* (121)-oriented Sb₃AuO surface (Imma): ML-r2SCAN meta-GGA vacuum work function 4.45 eV